Estimated by a model fitted to DFT

Pm-3n Mo3Si(111) on F-43m BAs(111)A by ML-estimated r2SCAN+rVV10 (remark: this method failed a lab check: work of separation) -> work of separation 3.64 J/m²
Fm-3m SrS(100) on P42/mnm GeO2(110) by ML-estimated r2SCAN+rVV10 -> work of separation 0.72 J/m²
YB2(11-20) on a cubic CdS(100) substrate by ML-estimated r2SCAN+rVV10 (remark: this method failed a lab check: work of separation) -> work of separation 1.86 J/m²
PtGe(001) on a Ra(100) substrate by ML-estimated r2SCAN+rVV10 -> work of separation 1.82 J/m²
CuPd(110) on a Ti-terminated Ti2AlN(0001) substrate by ML-estimated r2SCAN+rVV10 (remark: this method has passed no lab check, and failed one on pairs that react) -> work of separation 4.99 J/m²
Pnma IrSi(011) on Pnma YAlO3(001) by ML-estimated r2SCAN+rVV10 (remark: this method failed a lab check: work of separation) -> work of separation 1.98 J/m²
Ir2Si(100) on a Zr(0001) substrate by ML-estimated r2SCAN+rVV10 -> work of separation 5.85 J/m²
cubic TaN(100) on a CaTe(100) substrate by ML-estimated r2SCAN+rVV10 (remark: this method failed a lab check: work of separation) -> work of separation 0.78 J/m²
PdHg(111) on a cubic SrZrO3(110) substrate by ML-estimated r2SCAN+rVV10 (remark: this method failed a lab check: work of separation) -> work of separation 0.94 J/m²
Be(0001) on an Al-terminated LiAlO2(101) substrate by ML-estimated r2SCAN+rVV10 (remark: this method failed a lab check: a work of adhesion's change between two substrates) -> work of separation 1.12 J/m²
Na(110) on a BaF2(111) substrate by ML-estimated r2SCAN+rVV10 (remark: this method failed a lab check: a work of adhesion's change between two substrates) -> work of separation 0.28 J/m²
FeNi(001) on a hexagonal Co(10-10) substrate by ML-estimated r2SCAN+rVV10 -> work of separation 5.74 J/m²
LaMg3(111) on a Ti5Al2C3(0001) substrate by ML-estimated r2SCAN+rVV10 -> work of separation 2.55 J/m²
ZrNi3(10-10) on a Sr4As2O(110) substrate by ML-estimated r2SCAN+rVV10 (remark: this method failed a lab check: work of separation) -> work of separation 1.67 J/m²
Pt6Si5(001) on an Os(0001) substrate by ML-estimated r2SCAN+rVV10 -> work of separation 4.62 J/m²
Nb3Al2C(110) on a Ni3Si(100) substrate by ML-estimated r2SCAN+rVV10 -> work of separation 4.64 J/m²
CuSe2(001) on a Fe(110) substrate by ML-estimated r2SCAN+rVV10 -> work of separation 2.68 J/m²
CoGa(110) on a PbF2(111) substrate by ML-estimated r2SCAN+rVV10 (remark: this method failed a lab check: work of separation) -> work of separation 0.65 J/m²
P63/mcm Zr5Ge3(0001) on R-3m KYS2(0001) by ML-estimated r2SCAN+rVV10 (remark: this method failed a lab check: work of separation) -> work of separation 0.98 J/m²
I41/amd Sn(110) on P3121 Te(10-10) by ML-estimated r2SCAN+rVV10 (remark: this method failed a lab check: work of separation) -> work of separation 0.53 J/m²
DyH2(111) on a PtTe2(0001) substrate by ML-estimated r2SCAN+rVV10 -> work of separation 1.14 J/m²
TlBr(100) on a CaMg2N2(0001) substrate by ML-estimated r2SCAN+rVV10 -> work of separation 0.35 J/m²
Fd-3m Ge(111) on I-42d CuBS2(110) by ML-estimated r2SCAN+rVV10 -> work of separation 0.84 J/m²
WN(10-10) on a CrB(111) substrate by ML-estimated r2SCAN+rVV10 -> work of separation 2.37 J/m²